{"formula": "Pa₃B₄", "sg": "Immm", "case": "V_B migration, path: the easiest", "xc": "ML-r2SCAN on a learned potential's paths", "diffusion barrier [eV]": 1.69}
{"formula": "Dy₃NbO₇", "sg": "C222₁", "case": "V_Dy migration, ion charge: 3, path: the easiest", "xc": "ML-HSE06 on a learned potential's paths", "diffusion barrier [eV]": 2.25}
{"formula": "Mn₉Ga₈S₂₀", "sg": "P3m1", "case": "V_Mn migration, ion charge: 2, path: the easiest", "xc": "ML-HSE06 on a learned potential's paths", "diffusion barrier [eV]": 0.98}
{"formula": "Sr₂HfGa₃Se₇", "sg": "I2₁3", "case": "migration of the Se interstitial, path: the easiest", "xc": "ML-r2SCAN+rVV10 on a learned potential's paths", "diffusion barrier [eV]": 0.59}
{"formula": "CaCuAl₂", "sg": "Cmcm", "case": "V_Ca migration, path: the easiest", "xc": "ML-r2SCAN on a learned potential's paths", "diffusion barrier [eV]": 0.90}
{"formula": "CaZnRu₂Au₃", "sg": "Pnnm", "case": "migration of the Au interstitial, path: the easiest", "xc": "ML-r2SCAN on a learned potential's paths", "diffusion barrier [eV]": 0.42}
{"formula": "Cs₂UO₄", "sg": "I4/mmm", "case": "V_O migration, ion charge: -2, path: the easiest", "xc": "ML-r2SCAN on a learned potential's paths", "diffusion barrier [eV]": 0.74}
{"formula": "VRu₇", "sg": "P6̄m2", "case": "Vac_Ru migration, path: the easiest", "xc": "ML-r2SCAN on a learned potential's paths", "diffusion barrier [eV]": 1.86}
{"formula": "AuNbF₁₀", "sg": "P1̄", "case": "V_F migration, ion charge: -1, path: the easiest", "xc": "ML-r2SCAN+rVV10 on a learned potential's paths", "diffusion barrier [eV]": 0.54}
{"formula": "CaP₃", "sg": "C2/m", "case": "V_Ca migration, path: the easiest", "xc": "ML-r2SCAN on a learned potential's paths", "diffusion barrier [eV]": 0.93}
{"formula": "CsThSe2F", "sg": "P21/m", "case": "Cs migration by the interstitial mechanism, charge: 1, path: the easiest", "xc": "ML-HSE06 on a learned potential's paths", "diffusion barrier [eV]": 0.17}
{"formula": "SrSi₂", "sg": "Pnma", "case": "V_Sr migration, path: the easiest", "xc": "ML-HSE06 on a learned potential's paths", "diffusion barrier [eV]": 1.08}
{"formula": "Sc₄CN₃", "sg": "Pm3̄m", "case": "V_N migration, path: the easiest", "xc": "ML-r2SCAN on a learned potential's paths", "diffusion barrier [eV]": 3.00}
{"formula": "CsThO₂F", "sg": "P3̄m1", "case": "V_F migration, ion charge: -1, path: the easiest", "xc": "ML-r2SCAN+rVV10 on a learned potential's paths", "diffusion barrier [eV]": 0.91}
{"formula": "LiS₃", "sg": "P2₁/m", "case": "V_S migration, path: the easiest", "xc": "ML-r2SCAN+rVV10 on a learned potential's paths", "diffusion barrier [eV]": 0.62}
{"formula": "LiAl₃P₂S₂", "sg": "P3̄m1", "case": "migration of the P interstitial, ion charge: 2, path: the easiest", "xc": "ML-HSE06 on a learned potential's paths", "diffusion barrier [eV]": 0.97}